Machine-learning estimates, not calculations

According to ML-estimated r2SCAN+rVV10, CaGeN2(110) [I-42d] with a ZnSe(111)B [F-43m] overlayer has a work of interfacial separation of 1.07 J m-2.

At the ML-estimated r2SCAN+rVV10 level, Sr3GeO(100) [Pnma] with a Li(100) [Im-3m] overlayer (remark: this method failed a lab check: work of separation) shows a work of interfacial separation of 0.88 J m-2.

According to ML-estimated r2SCAN+rVV10, Zr5Te6(10-10) [P-3m1] with a TiSe2(0001) [P-3m1] overlayer has a work of interfacial separation of 0.27 J m-2.

At the ML-estimated r2SCAN+rVV10 level, AgInTe2(110) [I-42d] with a FeCo(110) [Pm-3m] overlayer (remark: this method failed a lab check: work of separation) shows a work of interfacial separation of 1.61 J m-2.

According to ML-estimated r2SCAN+rVV10, the Pd2Si(10−11)/Ag(001) interface (remark: this method has passed no lab check, and failed one on pairs that react) has a work of separation (WoS) of 2.15 J m-2.

According to ML-estimated r2SCAN+rVV10, Pd3S(111) [Cmcm] with a Ti2AlC(0001) [P6_3/mmc] overlayer has a work of interfacial separation of 4.56 J m-2.

According to ML-estimated r2SCAN+rVV10, Ti5Si3(0001) [P6_3/mcm] with a K(110) [Im-3m] overlayer has a work of interfacial separation of 0.95 J m-2.

According to ML-estimated r2SCAN+rVV10, InNbO4(010) [P2/c] with a ZrSiS(001) [P4/nmm] overlayer (remark: this method failed a lab check: work of separation) has a work of interfacial separation of 1.13 J m-2.

According to ML-estimated r2SCAN+rVV10, IrGe(101) [Pnma] with a La(0001) [P6_3/mmc] overlayer has a work of interfacial separation of 3.38 J m-2.

According to ML-estimated r2SCAN+rVV10, KZnF3(100) [Pm-3m] with a NiSb2(010) [Pnnm] overlayer (remark: this method failed a lab check: work of separation) has a work of interfacial separation of 0.43 J m-2.

According to ML-estimated r2SCAN+rVV10, Pm-3n W(110) on P63/mcm Sc5Ge3(10-10) has a work of interfacial separation of 3.63 J m-2.

At the ML-estimated r2SCAN+rVV10 level, Ni3N(10-11) [P6_322] with an IrSi(101) [Pnma] overlayer shows a work of interfacial separation of 4.22 J m-2.

At the ML-estimated r2SCAN+rVV10 level, ScS(100) [Fm-3m] with a LaCd(100) [Pm-3m] overlayer shows a work of interfacial separation of 1.12 J m-2.

According to ML-estimated r2SCAN+rVV10, Fm-3m Au(100) on Pmmn Ag3Sn(001) has a work of interfacial separation of 2.2 J m-2.

According to ML-estimated r2SCAN+rVV10, RbCl(110) [Fm-3m] with a GdVO4(100) [I4_1/amd] overlayer has a work of interfacial separation of 0.7 J m-2.

At the ML-estimated r2SCAN+rVV10 level, Cmce LaOS(110) on Immm K2PtS2(011) shows a work of interfacial separation of 0.89 J m-2.

At the ML-estimated r2SCAN+rVV10 level, ZrW2(110) [Fd-3m] with a Ti6Ge5(010) [Ibam] overlayer shows a work of interfacial separation of 4.87 J m-2.

According to ML-estimated r2SCAN+rVV10, the Li3PO4(110)/Cu(001) interface (remark: this method failed a lab check: a work of adhesion's change between two substrates) has a work of separation (WoS) of 0.6 J m-2.

According to ML-estimated r2SCAN+rVV10, TiO(001) [C2/m] with a Hf2Te(001) [C2/m] overlayer has a work of interfacial separation of 1.66 J m-2.

At the ML-estimated r2SCAN+rVV10 level, RbLaO2(0001) [R-3m] with an YNbO4(22-1) [C2/c] overlayer shows a work of interfacial separation of 0.39 J m-2.

According to ML-estimated r2SCAN+rVV10, the Sn-terminated Ti2SnC(0001)/Fe(110) interface (remark: this method has passed no lab check, and failed one on pairs that react) has a work of separation (WoS) of 3.39 J m-2.

According to ML-estimated r2SCAN+rVV10, Cu(111) [Fm-3m] with a Pt2Ge(10-11) [P-62m] overlayer has a work of interfacial separation of 3.07 J m-2.

At the ML-estimated r2SCAN+rVV10 level, Cu2CdSnS4(001) [I-42m] with a Pb(100) [Fm-3m] overlayer (remark: this method failed a lab check: work of separation) shows a work of interfacial separation of 0.52 J m-2.

According to ML-estimated r2SCAN+rVV10, R-3c InF3(0001) on F-43m BN(111)B has a work of interfacial separation of 1.77 J m-2.